Surrogate-model predictions

compound & method & remark & result \\
\hline
CoSi(110)/Sc$_{2}$S$_{3}$(001) & ML-r²SCAN+rVV10 & this method failed a lab check: work of separation & work of interfacial separation 0.9 J/m² \\
Cr$_{5}$B$_{3}$(112)/TaIrTe$_{4}$(001) & ML-r²SCAN+rVV10 & - & work of interfacial separation 2.1 J/m² \\
LaRh(010)/Ti$_{2}$N(110) & ML-r²SCAN+rVV10 & - & work of interfacial separation 2.4 J/m² \\
Ca(111)/Sr$_{2}$NI(0001) & ML-r²SCAN+rVV10 & this method failed a lab check: work of separation & work of interfacial separation 0.5 J/m² \\
Im-3m Mo(100) on Pca21 HfO2(100) & ML-r²SCAN+rVV10 & this method failed a lab check: work of separation & work of interfacial separation 2.3 J/m² \\
La-ended La$_{2}$SiO$_{5}$(010)/Ca(111) interface & ML-r²SCAN+rVV10 & this method failed a lab check: a work of adhesion's change between two substrates & work of separation (WoS) 0.9 J/m² \\
Nb(110)/NdPO$_{4}$(001) & ML-r²SCAN+rVV10 & this method failed a lab check: work of separation & work of interfacial separation 1.6 J/m² \\
P21212 Pd7Se4(010) on R-3c Ga2O3(01-12) & ML-r²SCAN+rVV10 & this method failed a lab check: work of separation & work of interfacial separation 1 J/m² \\
Zn$_{2}$PN$_{3}$(100)/HfO$_{2}$(010) (Pbca) & ML-r²SCAN+rVV10 & - & work of interfacial separation 2.8 J/m² \\
Fe$_{2}$B(001)/LiPb(11$\bar{2}$0) & ML-r²SCAN+rVV10 & - & work of interfacial separation 2.1 J/m² \\
NiS(11$\bar{2}$0)/VB(010) & ML-r²SCAN+rVV10 & - & work of interfacial separation 3.6 J/m² \\
NaF(100)/Rb$_{2}$SnCl$_{6}$(100) & ML-r²SCAN+rVV10 & - & work of interfacial separation 0.2 J/m² \\
Ir$_{4}$Si$_{5}$(100)/PdTe(0001) & ML-r²SCAN+rVV10 & - & work of interfacial separation 2.3 J/m² \\
PbF$_{2}$(110)/SiO$_{2}$(100) (I$\bar{4}$2d) & ML-r²SCAN+rVV10 & - & work of interfacial separation 1.9 J/m² \\
ZrTe$_{3}$(001)/Nb(110) & ML-r²SCAN+rVV10 & - & work of interfacial separation 1.8 J/m² \\
Ti$_{5}$Se$_{4}$(110)/Ta$_{3}$B$_{2}$(111) & ML-r²SCAN+rVV10 & - & work of interfacial separation 2.6 J/m² \\
Nb$_{6}$C$_{5}$(110)/hexagonal CdSe(10$\bar{1}$0) & ML-r²SCAN+rVV10 & this method failed a lab check: work of separation & work of interfacial separation 1.7 J/m² \\
BaAg$_{2}$(121)/LaZn(110) & ML-r²SCAN+rVV10 & - & work of interfacial separation 1.3 J/m² \\
Ta$_{4}$AlC$_{3}$(0001)/RbO(013) & ML-r²SCAN+rVV10 & this method failed a lab check: work of separation & work of interfacial separation 0.3 J/m² \\
NbN(110)/Ce(111) interface & ML-r²SCAN+rVV10 & this method has passed no lab check, and failed one on pairs that react & work of separation (WoS) 3.6 J/m² \\
Cu$_{3}$NbS$_{4}$(100)/BaO$_{2}$(001) & ML-r²SCAN+rVV10 & - & work of interfacial separation 0.8 J/m² \\
Al(100)/PbBr$_{2}$(001) & ML-r²SCAN+rVV10 & this method failed a lab check: work of separation & work of interfacial separation 0.4 J/m² \\
HgPo(100)/Tc(10$\bar{1}$1) & ML-r²SCAN+rVV10 & - & work of interfacial separation 2.9 J/m² \\
NiAs(10$\bar{1}$0)/Na(100) & ML-r²SCAN+rVV10 & - & work of interfacial separation 1.5 J/m² \\